Estimates for ideal, clean interfaces

{"formula": "P63/mmc Ti3Al(0001) on Pm-3m LaMg(110)", "xc": "estimated r2SCAN+rVV10", "ideal work of separation [J/m2]": 2.53}
{"formula": "R-3 magnesium titanate (01-12)/P2_1/m hafnium trisulfide (001)", "xc": "estimated r2SCAN+rVV10", "ideal work of separation [J/m2]": 0.4}
{"formula": "P-62m CaAgP(10-10) on I222 Ag2BaSnS4(010)", "xc": "estimated r2SCAN+rVV10", "ideal work of separation [J/m2]": 1.1}
{"formula": "P4/mmm Ba2Nb5O9(001)/Fd-3m zinc aluminate (100)", "xc": "estimated r2SCAN+rVV10", "remark": "this method failed a lab check: work of separation", "ideal work of separation [J/m2]": 2.2}
{"formula": "Fm-3m titanium nitride (100)/Cmc2_1 Ge2ON2(100)", "xc": "estimated r2SCAN+rVV10", "remark": "this method failed a lab check: work of separation", "ideal work of separation [J/m2]": 2.5}
{"formula": "Fm-3m LaS(100) on Fm-3m Th(100)", "xc": "estimated r2SCAN+rVV10", "ideal work of separation [J/m2]": 1.24}
{"formula": "I4/mcm pentavanadium trisilicide (110)/Fm-3m thorium(111)", "xc": "estimated r2SCAN+rVV10", "ideal work of separation [J/m2]": 3.28}
{"formula": "P4/mmm Sr2Nb5O9(001)/C2/m titanium monoxide (20-1)", "xc": "estimated r2SCAN+rVV10", "ideal work of separation [J/m2]": 2.56}
{"formula": "I4/mmm TiGa3(112) on F-43m AlAs(110)", "xc": "estimated r2SCAN+rVV10", "remark": "this method failed a lab check: work of separation", "ideal work of separation [J/m2]": 1.24}
{"formula": "Pm-3m trinickel silicide (100)/Fm-3m zirconium carbide (100)", "xc": "estimated r2SCAN+rVV10", "ideal work of separation [J/m2]": 3.63}
{"formula": "titanium(0001)/B-ended magnesium diboride (0001) interface", "xc": "estimated r2SCAN+rVV10", "remark": "this method has passed no lab check, and failed one on pairs that react", "ideal work of separation [J/m2]": 8.05}
{"formula": "Pnma germanium selenide (001)/Fm-3m sodium chloride (100)", "xc": "estimated r2SCAN+rVV10", "ideal work of separation [J/m2]": 0.17}
{"formula": "Pm-3m FeNi3(100)/Pa-3 magnesium ditelluride (100)", "xc": "estimated r2SCAN+rVV10", "remark": "this method failed a lab check: work of separation", "ideal work of separation [J/m2]": 1.84}
{"formula": "Pm-3m SmRh(100)/Pm-3m TmMg(100)", "xc": "estimated r2SCAN+rVV10", "ideal work of separation [J/m2]": 3.81}
{"formula": "Fm-3m zirconium dodecaboride (110)/Pbca hafnium oxide (010)", "xc": "estimated r2SCAN+rVV10", "remark": "this method failed a lab check: work of separation", "ideal work of separation [J/m2]": 2.74}
{"formula": "I4/mmm WSi2(101) on Fm-3m Cs2GeF6(110)", "xc": "estimated r2SCAN+rVV10", "remark": "this method failed a lab check: work of separation", "ideal work of separation [J/m2]": 0.49}
{"formula": "Cmcm CaTi2O4(001)/P6_3/mmc Nb2AlC(0001)", "xc": "estimated r2SCAN+rVV10", "ideal work of separation [J/m2]": 2.63}
{"formula": "Fd-3m YIr2(110)/Pnma antimony trisulfide (101)", "xc": "estimated r2SCAN+rVV10", "remark": "this method failed a lab check: work of separation", "ideal work of separation [J/m2]": 2.37}
{"formula": "P4_2/mnm ruthenium dioxide (100)/R-3m NaInS2(10-14)", "xc": "estimated r2SCAN+rVV10", "remark": "this method failed a lab check: work of separation", "ideal work of separation [J/m2]": 0.48}
{"formula": "P3_121 aluminum arsenate (0001)/P6_3/mmc gallium selenide (0001)", "xc": "estimated r2SCAN+rVV10", "ideal work of separation [J/m2]": 0.35}
{"formula": "R-3m copper aluminum oxide (01-12)/I-42d cadmium germanium arsenide (100)", "xc": "estimated r2SCAN+rVV10", "ideal work of separation [J/m2]": 0.66}
{"formula": "Fm-3m platinum(100)/Fm-3m tin telluride (100)", "xc": "estimated r2SCAN+rVV10", "remark": "this method failed a lab check: work of separation", "ideal work of separation [J/m2]": 2.59}
{"formula": "Pm-3m LaCd(111)/I4/mmm NbPd3(001)", "xc": "estimated r2SCAN+rVV10", "ideal work of separation [J/m2]": 2.78}
{"formula": "P-6m2 indium monoselenide (0001)/P4_2/ncm gold(I) bromide (001)", "xc": "estimated r2SCAN+rVV10", "ideal work of separation [J/m2]": 0.18}